Output of a DFT surrogate for possibly hypothetical materials

R-3m RbLaS2(0001) on F-43m GaAs(111)A, fit 2; ML-r²SCAN+rVV10 with HSE06 band edges; valence offset (film less substrate) 0.71 eV
P-1 In4Sn3O12(001) on I4/mcm SrS2(100); ML-r²SCAN+rVV10 with HSE06 band edges; valence offset (film less substrate) -2.90 eV
cubic BaSe(100)/hexagonal GaN(101̄0); ML-r²SCAN+rVV10 with HSE06 band edges; valence offset (film less substrate) 0.38 eV
cubic ZrOS(100)/cubic GaSb(110); ML-r²SCAN+rVV10 with HSE06 band edges; valence offset (film less substrate) -2.36 eV
monoclinic Cu₂SiSe₃(010)/rhombohedral RbLuS₂(0001); ML-r²SCAN+rVV10 with HSE06 band edges; valence offset (film less substrate) -0.86 eV
cubic CaS(100)/cubic Ge(111); ML-r²SCAN+rVV10 with HSE06 band edges; valence offset (film less substrate) -2.52 eV
cubic AlSb(110)/tetragonal ZrO₂(001), fit 3; ML-r²SCAN+rVV10 with HSE06 band edges; valence offset (film less substrate) 4.29 eV
Fm-3m LiF(100) on P-62m CaP(10-10); ML-r²SCAN+rVV10 with HSE06 band edges; valence offset (film less substrate) -7.01 eV
monoclinic LaTaO₄(100)/tetragonal AgLaOS(001); ML-r²SCAN+rVV10 with HSE06 band edges; valence offset (film less substrate) -2.50 eV
cubic CaS(100)/cubic CaO(100); ML-r²SCAN+rVV10 with HSE06 band edges; valence offset (film less substrate) 0.65 eV
tetragonal CuBSe₂(101)/tetragonal AgInS₂(110); ML-r²SCAN+rVV10 with HSE06 band edges; valence offset (film less substrate) 0.71 eV
R-3m CuGaO2(01-12) on Fd-3m Si(110), fit 3; ML-r²SCAN+rVV10 with HSE06 band edges; valence offset (film less substrate) -1.07 eV
tetragonal Ba₂OTe(001)/rhombohedral Al₂O₃(0001); ML-r²SCAN+rVV10 with HSE06 band edges; valence offset (film less substrate) 2.77 eV
trigonal BeF₂(101̄0)/orthorhombic ScAlO₃(100); ML-r²SCAN+rVV10 with HSE06 band edges; valence offset (film less substrate) -3.12 eV
I-42d CuAlS2(101) on Pbcn AlTaO4(001), fit 3; ML-r²SCAN+rVV10 with HSE06 band edges; valence offset (film less substrate) 3.47 eV
cubic InSb(110)/hexagonal WSe₂(0001); ML-r²SCAN+rVV10 with HSE06 band edges; valence offset (film less substrate) 0.50 eV
Fm-3m BaO(100) on I-42d AgAlTe2(101); ML-r²SCAN+rVV10 with HSE06 band edges; valence offset (film less substrate) -0.44 eV
cubic AgCl(110)/orthorhombic CaTiO₃(100), fit 3; ML-r²SCAN+rVV10 with HSE06 band edges; valence offset (film less substrate) 0.83 eV
Pnma SrY2O4(001) on Ima2 Ca2Al2O5(010); ML-r²SCAN+rVV10 with HSE06 band edges; valence offset (film less substrate) -0.19 eV
Fm-3m KF(100) on I-42d SiO2(100); ML-r²SCAN+rVV10 with HSE06 band edges; valence offset (film less substrate) 1.50 eV
F-43m InSb(111)A on P42/mnm Bi2MgO6(101); ML-r²SCAN+rVV10 with HSE06 band edges; valence offset (film less substrate) 1.81 eV
rhombohedral RbLuS₂(0001)/rock-salt KF(100); ML-r²SCAN+rVV10 with HSE06 band edges; valence offset (film less substrate) 4.82 eV
monoclinic Al₂O₃(100)/orthorhombic Ca₃SiO(100); ML-r²SCAN+rVV10 with HSE06 band edges; valence offset (film less substrate) -5.75 eV
tetragonal BaWO₄(001)/cubic Cu₃NbSe₄(110); ML-r²SCAN+rVV10 with HSE06 band edges; valence offset (film less substrate) -3.27 eV
Fm-3m K2O(111) on Fd-3m Ge(100), fit 2; ML-r²SCAN+rVV10 with HSE06 band edges; valence offset (film less substrate) -0.98 eV
monoclinic Ba₂ZnO₃(001)/rhombohedral Bi₂Se₃(0001); ML-r²SCAN+rVV10 with HSE06 band edges; valence offset (film less substrate) -0.48 eV
I4/mmm Rb2HgO2(001) on F-43m YNiBi(110); ML-r²SCAN+rVV10 with HSE06 band edges; valence offset (film less substrate) -2.21 eV
SnSe(100) (Pnma)/orthorhombic PbO(100); ML-r²SCAN+rVV10 with HSE06 band edges; valence offset (film less substrate) 1.09 eV
orthorhombic Ba₂ZnBi₂(010)/β-NaN₃(011̄2); ML-r²SCAN+rVV10 with HSE06 band edges; valence offset (film less substrate) 3.79 eV
Cmce P(010) on P2/c Lu2WO6(001); ML-r²SCAN+rVV10 with HSE06 band edges; valence offset (film less substrate) 3.72 eV
cubic InP(100)/cubic K₂SnCl₆(111); ML-r²SCAN+rVV10 with HSE06 band edges; valence offset (film less substrate) 3.09 eV
cubic KCl(110)/hexagonal CdS(101̄0); ML-r²SCAN+rVV10 with HSE06 band edges; valence offset (film less substrate) -1.93 eV